{"formula": "hexagonal SiGePd2Rh2", "sg": "P63/mmc", "xc": "ML-DFT (r2SCAN)", "second-order elastic constant C13 [GPa]": 159}
{"formula": "La10Mn6Si7Ni15Ag2", "sg": "Pbam", "xc": "ML-DFT (r2SCAN)", "second-order elastic constant C13 [GPa]": 67}
{"formula": "orthorhombic Sc2LaS4", "sg": "Cmcm", "xc": "ML-DFT (r2SCAN)", "second-order elastic constant C13 [GPa]": 55}
{"formula": "Sc2ZrHfC", "sg": "P-42m", "xc": "ML-DFT (r2SCAN)", "second-order elastic constant C13 [GPa]": 53}
{"formula": "rhombohedral In2PdCoMg6", "sg": "R-3", "xc": "ML-DFT (r2SCAN)", "second-order elastic constant C13 [GPa]": 30}
{"formula": "tetragonal Fe4Ca2P3", "sg": "I-4m2", "xc": "ML-DFT (r2SCAN)", "second-order elastic constant C13 [GPa]": 48}
{"formula": "tetragonal Sn5La4Ca", "sg": "P4/mmm", "xc": "ML-DFT (r2SCAN)", "second-order elastic constant C13 [GPa]": 39}
{"formula": "monoclinic Rh2Y8C", "sg": "C2/m", "xc": "ML-DFT (r2SCAN)", "second-order elastic constant C13 [GPa]": 41}
{"formula": "orthorhombic O3AgSi2", "sg": "Cmmm", "xc": "ML-DFT (r2SCAN)", "second-order elastic constant C13 [GPa]": 53}
{"formula": "BaCo2B2", "sg": "I4/mmm", "xc": "ML-DFT (r2SCAN)", "second-order elastic constant C13 [GPa]": 42}
{"formula": "monoclinic Bi3SrO6", "sg": "Cc", "xc": "ML-r²SCAN+U", "second-order elastic constant C13 [GPa]": 47}
{"formula": "PbTb2Se4", "sg": "P2/m", "xc": "ML-r²SCAN and HSE06", "second-order elastic constant C13 [GPa]": 33}
{"formula": "B6P", "sg": "Cmcm", "xc": "ML-DFT (r2SCAN)", "second-order elastic constant C13 [GPa]": 79}
{"formula": "hexagonal Au24Co6Al4Ti5", "sg": "P-6m2", "xc": "ML-DFT (r2SCAN)", "second-order elastic constant C13 [GPa]": 108}
{"formula": "V3RhAs2", "sg": "P63cm", "xc": "ML-DFT (r2SCAN)", "second-order elastic constant C13 [GPa]": 92}
{"formula": "orthorhombic Sn2BaLi", "sg": "Pnma", "xc": "ML-DFT (r2SCAN)", "second-order elastic constant C13 [GPa]": 18}
{"formula": "monoclinic V4CrYO12", "sg": "C2", "xc": "ML-r²SCAN+U", "second-order elastic constant C13 [GPa]": 53}
{"formula": "hexagonal AuW19BiIn7", "sg": "P-6m2", "xc": "ML-DFT (r2SCAN)", "second-order elastic constant C13 [GPa]": 72}
{"formula": "tetragonal Cu2Fe6In5Al", "sg": "P4/nmm", "xc": "ML-DFT (r2SCAN)", "second-order elastic constant C13 [GPa]": 81}
{"formula": "tetragonal In2AgHf3", "sg": "P4/mmm", "xc": "ML-DFT (r2SCAN)", "second-order elastic constant C13 [GPa]": 87}
{"formula": "trigonal Mo8WFe3", "sg": "P3m1", "xc": "ML-DFT (r2SCAN)", "second-order elastic constant C13 [GPa]": 168}
{"formula": "Mg2HgZn2S5", "sg": "I-4m2", "xc": "ML-DFT (r2SCAN)", "second-order elastic constant C13 [GPa]": 55}
{"formula": "Sr2BaZn6", "sg": "P6/mmm", "xc": "ML-DFT (r2SCAN)", "second-order elastic constant C13 [GPa]": 26}
{"formula": "monoclinic TiPd5P6", "sg": "C2/m", "xc": "ML-DFT (r2SCAN)", "second-order elastic constant C13 [GPa]": 111}
{"formula": "W4GeP3", "sg": "Pm", "xc": "ML-DFT (r2SCAN)", "second-order elastic constant C13 [GPa]": 149}
{"formula": "tetragonal SnMn4TiSc5Na4", "sg": "I4mm", "xc": "ML-DFT (r2SCAN)", "second-order elastic constant C13 [GPa]": 22}
{"formula": "orthorhombic Cu3Th2", "sg": "Cmcm", "xc": "ML-DFT (r2SCAN)", "second-order elastic constant C13 [GPa]": 75}
{"formula": "Sr3NiSi2", "sg": "Cmmm", "xc": "ML-DFT (r2SCAN)", "second-order elastic constant C13 [GPa]": 27}
{"formula": "monoclinic CaBa5Te6", "sg": "C2/m", "xc": "ML-r²SCAN+rVV10", "second-order elastic constant C13 [GPa]": 25}
{"formula": "Zn4Ag3Al2", "sg": "P-3m1", "xc": "ML-DFT (r2SCAN)", "second-order elastic constant C13 [GPa]": 59}
{"formula": "monoclinic Hf2Sn", "sg": "C2/c", "xc": "ML-DFT (r2SCAN)", "second-order elastic constant C13 [GPa]": 69}
{"formula": "Mn2SbRu", "sg": "P4/mmm", "xc": "ML-DFT (r2SCAN)", "second-order elastic constant C13 [GPa]": 90}